We used a machine-learned model to estimate what the named method would give for every value below; these are not calculations or measurements. Some random noise has been added.

We consider B at a site normally held by Si at the buried interface of MnSi-covered SiGe(100) (remark: an idealized interface), for which the ML-estimated r2SCAN meta-GGA dopant segregation energy (best interface site relative to the semiconductor interior, negative if the interface is preferred) is -1.2 eV.
Applied to the gallium-ruthenium pair (Ga_Ge–Ru_i) in tetragonal germanium oxide, ML-estimated HSE06 hybrid DFT gives the E_bind (neutral defects, energy released on pairing) as 3.6 eV.
Our ML-estimated HSE06 hybrid DFT estimate of the pairwise binding energy for a defect pair in 1L-MoSe2 with an added Cl atom on top of the layer next to one N atom in place of a host Se atom (remark: all defects neutral) is 1.2 eV.
If ML-estimated r2SCAN meta-GGA is used for Ta(110) bonded to LiYF4(101) (scheelite type) with 10.9 atoms of B per square nanometre in between (remark: not checked against measurements), the resulting relaxed separation energy per unit area is 0.87 J/m^2.
We report the ML-estimated r2SCAN meta-GGA segregation energy (final minus initial energy as the dopant leaves the semiconductor interior for the best interface site) for a substitutional N atom in the interfacial region of Zn (hcp)/Si(110) (remark: an idealized interface) as -2.2 eV.
[ML-estimated HSE06 hybrid DFT] The binding energy (positive if they attract) (between neutral defects) for the Sr(Ge)–Hᵢ pair in zinc-blende Si₀.₅Ge₀.₅ (ordered alloy phase) is 2.8 eV.
For the solute segregation energy (energy with the dopant at its preferred interface site less that with it in the semiconductor) for Se on the Si sublattice at the interface that Si(111) forms with Rh2Sn (relaxed from COD 1522864) (remark: an idealized interface), the ML-estimated r2SCAN meta-GGA value is about -1.5 eV.
Turning to one Na atom in an interstitial position at the boundary between SiGe(100) and a film of LaSe (remark: an idealized interface), the ML-estimated r2SCAN meta-GGA minimum segregation energy (interface minus semiconductor interior, at the most favourable site) amounts to -1.89 eV.
For the segregation energy (minimum dopant energy over interface sites minus its energy within the semiconductor) of substitutional S at the NiGa (CsCl type)/Ge(100) interface (remark: an idealized interface), ML-estimated r2SCAN meta-GGA yields -2.3 eV.
Turning to MgF2(100) (rutile type) coated with Ga(010), with O at an areal density of 13.4 nm^-2 at the boundary (remark: not checked against measurements), the ML-estimated r2SCAN meta-GGA work of separation after relaxation amounts to 0.4 J/m^2.
ML-estimated r2SCAN meta-GGA segregation energy (energy change on moving the dopant from inside the semiconductor to its most stable interface site) for a single Mn interstitial in the interfacial region of ZrGe2/Ge(110) (remark: an idealized interface): -2.2 eV.
Using ML-estimated HSE06 hybrid DFT, we find that the binding energy of the complex (neutral defects, positive = bound) for Co on Si's site next to La on Si's site in diamond cubic Si (Fd-3m) is about 2.0 eV.
In this work, the relaxed work of adhesion for the interface between Mo(110) and NaCl(110) (rock salt type) containing B at 9.1 atoms per nm² (remark: not checked against measurements) at the ML-estimated r2SCAN meta-GGA level is about 0.34 J/m^2.
The relaxed separation energy per unit area obtained with ML-estimated r2SCAN+rVV10 for the Ga(010)/NaF(001) (rock salt type) interface with 2.9 Ti atoms per square nanometre (remark: this method failed a lab check: a work of adhesion's change between two substrates) is about 0.55 J/m^2.
